# Output of a DFT surrogate

Task: estimate the ML-r2SCAN+D3 result for amorphous Ge23Si15As17Te29Se16 (remark: a learned potential made the glass).
Answer: estimated gap without tail states 1.24 eV

Q: What does ML-DFT-HSE06 give for amorphous As9Ga14S32Se45 (remark: a learned potential made the glass)?
A: The estimated gap without tail states is 1.98 eV.

Task: estimate the ML-DFT-HSE06 result for amorphous Al0.69La0.22Si0.09O1.545 (remark: a learned potential made the glass).
Answer: estimated gap with tail states 5.37 eV

Q: What does ML-r2SCAN+D3 give for amorphous Se87Si13 (remark: a learned potential made the glass)?
A: The estimated gap without tail states is 1.79 eV.

Q: What does ML-DFT-HSE06 give for amorphous Ta0.4Ge0.34Ti0.14Y0.12OxNy (N/(N+O) = 0.31) (remark: a learned potential made the glass)?
A: The estimated gap with tail states is 3.32 eV.

Q: What does ML-DFT-r2SCAN give for amorphous Si0.91Al0.09OxNy (N/(N+O) = 0.3) (remark: a learned potential made the glass)?
A: The estimated gap with tail states is 3.89 eV.

Task: estimate the ML-DFT-HSE06 result for amorphous Ga16S8Sb22Te54 (remark: a learned potential made the glass).
Answer: estimated gap without tail states 1.44 eV

Q: What does ML-DFT-r2SCAN give for amorphous Ti0.53Si0.47O2 (remark: a learned potential made the glass)?
A: The estimated gap with tail states is 3.12 eV.

Q: What does ML-DFT-HSE06 give for amorphous Ge46S42Sb12 (remark: a learned potential made the glass)?
A: The estimated gap without tail states is 1.70 eV.

Task: estimate the ML-r2SCAN+D3 result for amorphous Al5Ge17S21Se53Si4 (remark: a learned potential made the glass).
Answer: estimated gap without tail states 1.89 eV

Q: What does ML-DFT-r2SCAN give for amorphous Si0.64Ti0.36OxNy (N/(N+O) = 0.11) (remark: a learned potential made the glass)?
A: The estimated gap with tail states is 2.46 eV.

Q: What does ML-DFT-r2SCAN give for amorphous Si0.96Sc0.04O1.98 (remark: a learned potential made the glass)?
A: The estimated gap with tail states is 5.15 eV.

Q: What does ML-r2SCAN+D3 give for amorphous Ge13S72Sb6Te9 (remark: a learned potential made the glass)?
A: The estimated gap without tail states is 1.80 eV.

Q: What does ML-r2SCAN+D3 give for amorphous Ga16Ge9Sb8Se67 (remark: a learned potential made the glass)?
A: The estimated gap without tail states is 1.58 eV.

Q: What does ML-DFT-r2SCAN give for amorphous Si0.59La0.33Sc0.08O1.795 (remark: a learned potential made the glass)?
A: The estimated gap with tail states is 4.53 eV.

Q: What does ML-DFT-r2SCAN give for amorphous Ti52Si48 oxide (remark: a learned potential made the glass)?
A: The estimated gap with tail states is 3.13 eV.

Task: estimate the ML-DFT-HSE06 result for amorphous Ga9Ge36P7S48 (remark: a learned potential made the glass).
Answer: estimated gap without tail states 2.13 eV

Q: What does ML-r2SCAN+D3 give for amorphous Ge5Se36Si12Te47 (remark: a learned potential made the glass)?
A: The estimated gap without tail states is 1.25 eV.

Task: estimate the ML-DFT-HSE06 result for amorphous Al8Ge29Se7Te56 (remark: a learned potential made the glass).
Answer: estimated gap without tail states 1.38 eV

Q: What does ML-r2SCAN+D3 give for amorphous Ge8S23Sb32Se24Si13 (remark: a learned potential made the glass)?
A: The estimated gap without tail states is 1.50 eV.

Q: What does ML-r2SCAN+D3 give for amorphous Ge9Sb16Te75 (remark: a learned potential made the glass)?
A: The estimated gap without tail states is 0.88 eV.

Q: What does ML-r2SCAN+D3 give for amorphous Sb34Te55Se11 (remark: a learned potential made the glass)?
A: The estimated gap without tail states is 0.97 eV.

Task: estimate the ML-DFT-HSE06 result for amorphous Ge68Se32 (remark: a learned potential made the glass).
Answer: estimated gap without tail states 1.54 eV

Task: estimate the ML-DFT-HSE06 result for amorphous Y0.51Si0.36Al0.13OxNy (N/(N+O) = 0.38) (remark: a learned potential made the glass).
Answer: estimated gap with tail states 4.10 eV